Estimated by a model fitted to DFT

compound & method & remark & work of separation [J/m²] \\
\hline
cubic Cs$_2$TeCl$_6$(110) on an antiperovskite K$_3$AuO(110) substrate & estimated r²SCAN+rVV10 & - & 0.3 \\
fcc Ag(100) on a tetragonal RbN$_3$(001) substrate & estimated r²SCAN+rVV10 & this method failed a lab check: work of separation & 0.41 \\
fcc Pt(111) on a body-centered tetragonal In(101) substrate & estimated r²SCAN+rVV10 & - & 3.21 \\
rhombohedral Ti$_2$O$_3$(0001) on a cubic PdCu$_3$(111) substrate & estimated r²SCAN+rVV10 & - & 2.2 \\
tetragonal Pd$_4$S(110) on a tetragonal Zr$_3$GeO$_8$(101) substrate & estimated r²SCAN+rVV10 & this method failed a lab check: work of separation & 1.6 \\
Sc(0001)/diamond-structured C(111) stack & estimated r²SCAN+rVV10 & this method failed its lab check & 2.95 \\
cubic BAs(110) on a tetragonal BaAu$_2$O$_4$(112) substrate & estimated r²SCAN+rVV10 & - & 3.01 \\
I4/m Nb21S8(100) on P4/mbm Ta3B2(110) & estimated r²SCAN+rVV10 & - & 4.46 \\